ML-r2SCAN+rVV10 with HSE06 band edges gives the hexagonal NbSe2(0001)/mullite-type Bi2Al4O9(010) interface (remark: this method failed a lab check) an electron barrier height of 2.78 eV.
ML-r2SCAN+rVV10 with HSE06 band edges gives Fm-3m NiSi2(110) on Pnma BaBr2(001) (remark: this method failed a lab check) an electron barrier height of 2.57 eV.
ML-r2SCAN+rVV10 with HSE06 band edges gives the 3C-Ag(110)/rhombohedral RbErS2(10-14) interface, coincidence cell 3 (remark: this method failed a lab check; 4f levels left out) an electron barrier height of 0.80 eV.
ML-r2SCAN+rVV10 with HSE06 band edges gives the hexagonal La(0001)/cubic InP(110) interface (remark: this method failed a lab check) an electron barrier height of 0.29 eV.
ML-r2SCAN+rVV10 with HSE06 band edges predicts that the cubic LaPt2(111)/orthorhombic CaCl2(010) interface (remark: this method failed a lab check) has an electron barrier height of 2.40 eV.
ML-r2SCAN+rVV10 with HSE06 band edges gives the face-centered cubic Pd(110)/hexagonal MoS2(0001) interface (remark: this method failed a lab check) an electron barrier height of 0.68 eV.
ML-r2SCAN+rVV10 with HSE06 band edges predicts that the hexagonal NiAs(10-10)/orthorhombic BaCO3(100) interface (remark: this method failed a lab check) has an electron barrier height of 3.48 eV.
ML-r2SCAN+rVV10 with HSE06 band edges predicts that the hexagonal NbN(10-12)/monoclinic ScTaO4(010) interface (remark: this method failed a lab check) has an electron barrier height of 1.10 eV.